Machine-learning estimates, not calculations

| Compound | Symmetry | System | Functional | Result |
|---|---|---|---|---|
| zincblende GaAs | - | Zn–Ti complex (Zn_Ga–Ti_Ga) | ML-predicted HSE | complex binding energy (energy released on pairing) for Ti_Ga• + Zn_Ga′ -> (Ti_Ga-Zn_Ga)× 0.33 eV |
| 3C-SiC | F-43m | Sb on C's site next to interstitial Na | ML-predicted HSE | complex binding energy (energy released on pairing) for E_F at the CBM -0.18 eV |
| c-BN | - | N–vacancy complex (N_i–Vac_B) | ML-estimated HSE | complex binding energy (energy released on pairing) for Vac_B′′ + N_i× -> (Vac_B-N_i)′′ 3.98 eV |
| wurtzite GaN | - | F–vacancy complex (F_i–Vac_N) | estimated HSE | complex binding energy (energy released on pairing) for Vac_N• + F_i′ -> (Vac_N-F_i)× 1.72 eV |
| fluorite CeO2 | - | interstitial vanadium complexed with a substitutional F impurity at the O site | ML-estimated HSE | complex binding energy (energy released on pairing) for F_O• + vanadium_i•••• -> (F_O-vanadium_i)••••• -0.4 eV |
| diamond-cubic Ge | Fd-3m | Te on Ge's site next to interstitial Co | surrogate HSE | complex binding energy (energy released on pairing) for E_F at midgap -0.67 eV |
| β-Si3N4 | P63/m | Mg–Lu complex (Mg_Si–Lu_Si) | estimated HSE | complex binding energy (energy released on pairing) for E_F at the CBM -1.23 eV |
| C | Fd-3m | interstitial H next to interstitial Li | ML-HSE | complex binding energy (energy released on pairing) for H_i× + Li_i• -> (H_i-Li_i)• 1.02 eV |
| α-quartz SiO2 | - | Y–Ge complex (Y_Si–Ge_Si) | ML-HSE | complex binding energy (energy released on pairing) for Ge_Si× + Y_Si• -> (Ge_Si-Y_Si)• 0.28 eV |
| argutite (GeO2) | - | Cl–Ca complex (Cl_O–Ca_Ge) | surrogate HSE | complex binding energy (energy released on pairing) for Ca_Ge• + Cl_O• -> (Ca_Ge-Cl_O)•• 0.54 eV |
| zircon-type HfSiO4 | - | Sr–F complex (Sr_Hf–F_O) | ML-predicted HSE | complex binding energy (energy released on pairing) for F_O• + Sr_Hf× -> (F_O-Sr_Hf)• 0.71 eV |
| 2H-MoS2 | - | Re–K complex (Re_Mo–K_Mo) | estimated HSE | complex binding energy (energy released on pairing) for E_F at the VBM 0.41 eV |